Surrogate-model predictions

surrogate r²SCAN+rVV10 predicts that Pm-3m MgAu (110) with a Pm-3m Ti3AlN (110) overlayer has an interface separation energy of 2.79 J m-2. surrogate r²SCAN+rVV10 predicts that a Pb (111) coating on rock salt-type LiF (110) (remark: this method failed a lab check: a work of adhesion's change between two substrates) has a work of interfacial separation per unit area of 0.31 J m-2. surrogate r²SCAN+rVV10 predicts that Fd-3m MgRh2O4 (110) with a C2/m BaBiO3 (111) overlayer has an interface separation energy of 2.27 J m-2. surrogate r²SCAN+rVV10 predicts that Fm-3m ThP (100) with a P63/mmc Os (10-10) overlayer has an interface separation energy of 4.26 J m-2. surrogate r²SCAN+rVV10 gives P6/mmm HfB2 (0001) with an I4/mcm CuAl2 (211) overlayer an interface separation energy of 4.19 J m-2. surrogate r²SCAN+rVV10 gives a Cu (001) coating on lithium niobate-type LiTaO3 (11−20) (remark: this method failed a lab check: a work of adhesion's change between two substrates) a work of interfacial separation per unit area of 0.97 J m-2. surrogate r²SCAN+rVV10 gives an Ir (111) coating on litharge-type PbO (001) (remark: this method failed a lab check: a work of adhesion's change between two substrates) a work of interfacial separation per unit area of 1.17 J m-2. surrogate r²SCAN+rVV10 gives Pm-3m Sr3BiN (100) with a Pm-3n V3Si (100) overlayer (remark: this method failed a lab check: work of separation) an interface separation energy of 2.08 J m-2. surrogate r²SCAN+rVV10 predicts that R32 Ni3Se2(10-11) on I-42d AgAlSe2(101) (remark: this method failed a lab check: work of separation) has an interface separation energy of 0.59 J m-2. surrogate r²SCAN+rVV10 predicts that P42/mnm ZnF2 (110) with a Pm-3m TiIr3 (110) overlayer (remark: this method failed a lab check: work of separation) has an interface separation energy of 1.39 J m-2. surrogate r²SCAN+rVV10 gives Fm-3m Cu(111) on Pm-3m Sr3SnO(100) an interface separation energy of 1.79 J m-2. surrogate r²SCAN+rVV10 predicts that Fd-3m LaRh2 (110) with a Pnma FeB (001) overlayer has an interface separation energy of 3.24 J m-2. surrogate r²SCAN+rVV10 gives a Mg (0001) coating on ruthenium diboride-type RuB2 (210) (remark: this method has passed no lab check, and failed one on pairs that react) a work of interfacial separation per unit area of 2.52 J m-2. surrogate r²SCAN+rVV10 predicts that Fm-3m KH (100) with an I41/amd TiO2 (101) overlayer has an interface separation energy of 0.55 J m-2. surrogate r²SCAN+rVV10 predicts that a Na (110) coating on ζ-Fe2N-type W2C (111) (remark: this method has passed no lab check, and failed one on pairs that react) has a work of interfacial separation per unit area of 1.43 J m-2. surrogate r²SCAN+rVV10 predicts that Fm-3m RbH (110) with a Fd-3m Bi2Sn2O7 (110) overlayer has an interface separation energy of 1.04 J m-2. surrogate r²SCAN+rVV10 predicts that an Au (111) coating on Sn-terminated orthorhombic perovskite-type SrSnO3 (010) (remark: this method failed a lab check: a work of adhesion's change between two substrates) has a work of interfacial separation per unit area of 1.03 J m-2. surrogate r²SCAN+rVV10 gives Pnma YFeO3 (110) with a Fd-3m LaPt2 (111) overlayer (remark: this method failed a lab check: work of separation) an interface separation energy of 2.73 J m-2. surrogate r²SCAN+rVV10 gives a Rh (111) coating on W-terminated CuAl2-type W2B (001) (remark: this method has passed no lab check, and failed one on pairs that react) a work of interfacial separation per unit area of 6.26 J m-2. surrogate r²SCAN+rVV10 predicts that I-42m V3S (101) with a Fd-3m LaRh2 (111) overlayer has an interface separation energy of 2.86 J m-2. surrogate r²SCAN+rVV10 gives a Sb (0001) coating on SiC (10−10) (4H type) (remark: this method failed its lab check) a work of interfacial separation per unit area of 1.34 J m-2. surrogate r²SCAN+rVV10 gives P63/mmc Os (0001) with a Pnnm CrB4 (100) overlayer an interface separation energy of 4.85 J m-2. surrogate r²SCAN+rVV10 gives Fm-3m LiCl (100) with a Pm-3m YAg (111) overlayer (remark: this method failed a lab check: work of separation) an interface separation energy of 0.47 J m-2. surrogate r²SCAN+rVV10 predicts that Pm-3m HfRu (100) with a Fd-3m YNi2 (100) overlayer has an interface separation energy of 3.84 J m-2. surrogate r²SCAN+rVV10 gives I-42d AgAlTe2 (101) with a P-3m1 BaMg2As2 (0001) overlayer an interface separation energy of 0.62 J m-2. surrogate r²SCAN+rVV10 gives P63/mmc Ti2GaN (0001) with a Cmcm Zr3AlN (001) overlayer an interface separation energy of 3.58 J m-2. surrogate r²SCAN+rVV10 gives P6/mmm TaB2 (10-11) with a Pbcn FeAl3Si2 (110) overlayer an interface separation energy of 2.63 J m-2. surrogate r²SCAN+rVV10 predicts that Pnma SnSe (100) with a Pm-3m Cu3Au (111) overlayer (remark: this method failed a lab check: work of separation) has an interface separation energy of 1.1 J m-2. surrogate r²SCAN+rVV10 predicts that I4/mcm Ta2Si(101) on Ibam V6Si5(010) has an interface separation energy of 4.1 J m-2. surrogate r²SCAN+rVV10 predicts that Fm-3m ThO2 (111) with a Fm-3m K2SnCl6 (110) overlayer has an interface separation energy of 0.33 J m-2. surrogate r²SCAN+rVV10 predicts that R-3m RbLaS2 (0001) with a P6/mmm TaB2 (10-11) overlayer (remark: this method failed a lab check: work of separation) has an interface separation energy of 0.29 J m-2. surrogate r²SCAN+rVV10 gives Pnma PdSi(101) on I222 Ag2BaSnSe4(010) (remark: this method failed a lab check: work of separation) an interface separation energy of 1.09 J m-2.